Machine-learning estimates, not calculations

{"compound": "HfO2 (010) (Pbca) with a Se (10-10) (P3121) overlayer", "method": "ML-predicted r²SCAN+rVV10", "work of separation [J m⁻²]": 0.52}
{"compound": "Cr (110)–rock salt-structured SrO (001) interface", "method": "ML-predicted r²SCAN+rVV10", "remark": "this method failed a lab check: a work of adhesion's change between two substrates", "work of separation [J m⁻²]": 1.2}
{"compound": "Pm-3m FeCo(110) on Pnma NiSi(001)", "method": "ML-predicted r²SCAN+rVV10", "work of separation [J m⁻²]": 3.75}
{"compound": "YRh2 (110) (Fd-3m) with a Pt (111) (Fm-3m) overlayer", "method": "ML-predicted r²SCAN+rVV10", "work of separation [J m⁻²]": 4.2}
{"compound": "R-3m LiRhO2(0001) on P2/c Lu2WO6(001)", "method": "ML-predicted r²SCAN+rVV10", "work of separation [J m⁻²]": 1.68}
{"compound": "R-3m PdCoO2(01-12) on P-43n Ag3PO4(110)", "method": "ML-predicted r²SCAN+rVV10", "remark": "this method failed a lab check: work of separation", "work of separation [J m⁻²]": 1.11}
{"compound": "Pm-3m TbHg(100) on Cmcm YSi(001)", "method": "ML-predicted r²SCAN+rVV10", "work of separation [J m⁻²]": 2.14}
{"compound": "LaSeF (0001) (P63/mmc) with a BaSnF6 (11-20) (R-3) overlayer", "method": "ML-predicted r²SCAN+rVV10", "work of separation [J m⁻²]": 0.77}
{"compound": "Pm-3m TbZn(110) on Fm-3m ScS(100)", "method": "ML-predicted r²SCAN+rVV10", "work of separation [J m⁻²]": 1.44}
{"compound": "ZrRh3 (111) (Pm-3m) with an YIr2 (111) (Fd-3m) overlayer", "method": "ML-predicted r²SCAN+rVV10", "work of separation [J m⁻²]": 4.4}
{"compound": "P-3m1 PtTe2(0001) on Cmcm HfGe2(001)", "method": "ML-predicted r²SCAN+rVV10", "work of separation [J m⁻²]": 0.94}
{"compound": "DyNiSb (110) (F-43m) with an ErSb (100) (Fm-3m) overlayer", "method": "ML-predicted r²SCAN+rVV10", "remark": "this method failed a lab check: work of separation", "work of separation [J m⁻²]": 1.5}
{"compound": "PrN (100) (Fm-3m) with a BaGeF6 (10-10) (R-3m) overlayer", "method": "ML-predicted r²SCAN+rVV10", "work of separation [J m⁻²]": 0.68}
{"compound": "Ru (0001)–ζ-Fe2N-structured Mo2C (111) interface", "method": "ML-predicted r²SCAN+rVV10", "remark": "this method has passed no lab check, and failed one on pairs that react", "work of separation [J m⁻²]": 4.28}
{"compound": "Pm-3m MgAg(110) on Pm-3m HoHg(110)", "method": "ML-predicted r²SCAN+rVV10", "work of separation [J m⁻²]": 1.84}
{"compound": "GaP (110) (F-43m) with a TaNi3 (001) (Pmmn) overlayer", "method": "ML-predicted r²SCAN+rVV10", "remark": "this method failed a lab check: work of separation", "work of separation [J m⁻²]": 2.65}
{"compound": "F-43m BAs(110) on I-42m Zr3GeO8(001)", "method": "ML-predicted r²SCAN+rVV10", "work of separation [J m⁻²]": 1.35}
{"compound": "P63/mmc Lu(10-11) on Pm-3m MgAg(111)", "method": "ML-predicted r²SCAN+rVV10", "work of separation [J m⁻²]": 2.53}
{"compound": "C (0001) (P63/mmc) with a LaNi2 (111) (Fd-3m) overlayer", "method": "ML-predicted r²SCAN+rVV10", "work of separation [J m⁻²]": 1.08}
{"compound": "LiZn (111) (Fd-3m) with a TaO2 (110) (P42/mnm) overlayer", "method": "ML-predicted r²SCAN+rVV10", "work of separation [J m⁻²]": 1.31}
{"compound": "Ag(001) on Si-ended Mo5Si3(110) (W5Si3 structure)", "method": "ML-predicted r²SCAN+rVV10", "remark": "this method has passed no lab check, and failed one on pairs that react", "work of separation [J m⁻²]": 2.01}
{"compound": "I41/a SrZnF4(101) on I41/a CaMoO4(101)", "method": "ML-predicted r²SCAN+rVV10", "work of separation [J m⁻²]": 1.54}
{"compound": "Pm-3m ScPt3(100) on F-43m AlAs(110)", "method": "ML-predicted r²SCAN+rVV10", "remark": "this method failed a lab check: work of separation", "work of separation [J m⁻²]": 2.63}
{"compound": "Cmcm ZrSi(001) on F-43m ScPdSb(110)", "method": "ML-predicted r²SCAN+rVV10", "remark": "this method failed a lab check: work of separation", "work of separation [J m⁻²]": 2.04}
{"compound": "ZnAl2S4 (110) (Fd-3m) with a K2S (110) (Fm-3m) overlayer", "method": "ML-predicted r²SCAN+rVV10", "work of separation [J m⁻²]": 0.65}
{"compound": "ZnS (0001)A (P63mc) with a SrMg2As2 (0001) (P-3m1) overlayer", "method": "ML-predicted r²SCAN+rVV10", "work of separation [J m⁻²]": 0.39}
{"compound": "NiB (111) (Cmcm) with a NbSi2 (10-10) (P6222) overlayer", "method": "ML-predicted r²SCAN+rVV10", "work of separation [J m⁻²]": 3.33}
{"compound": "Lu2O3 (110) (Ia-3) with a NdZn (110) (Pm-3m) overlayer", "method": "ML-predicted r²SCAN+rVV10", "remark": "this method failed a lab check: work of separation", "work of separation [J m⁻²]": 1.64}
{"compound": "Ti3Al (0001) (P63/mmc) with a TaGe2 (0001) (P6222) overlayer", "method": "ML-predicted r²SCAN+rVV10", "work of separation [J m⁻²]": 4.48}
{"compound": "InGaSb2 (100) (P-4m2) [zincblende (110)] with a TiO (001) (C2/m) overlayer", "method": "ML-predicted r²SCAN+rVV10", "remark": "this method failed a lab check: work of separation", "work of separation [J m⁻²]": 1.34}
{"compound": "LaMg3 (111) (Fm-3m) with a TaB2 (0001) (P6/mmm) overlayer", "method": "ML-predicted r²SCAN+rVV10", "work of separation [J m⁻²]": 3.77}
{"compound": "CaP (10-10) (P-62m) with an YGe (001) (Cmcm) overlayer", "method": "ML-predicted r²SCAN+rVV10", "remark": "this method failed a lab check: work of separation", "work of separation [J m⁻²]": 1.29}